Learned estimates of DFT results for known or invented materials (not calculations):

Q: What does ML-DFT (r2SCAN) give for strontium rhodium fluoride (Sr₃Rh₂F₁₂) (No. 3)?
A: The electron effective mass along c is 6 mₑ.

Task: estimate the ML-DFT (r2SCAN) result for lanthanum iridium gallium silicide (La₂Ir₄GaSi₃) (No. 63).
Answer: VLT (10 nm film) 30 %

Q: What does ML-DFT (r2SCAN) give for zirconium gold nitride (Zr₃AuN) (No. 221)?
A: The interband ε_2 at 1 eV is 22.

Q: What does ML-DFT (r2SCAN) give for Sc5Ni2 (I4/mmm)?
A: The modulus of elasticity in tension is 80 GPa.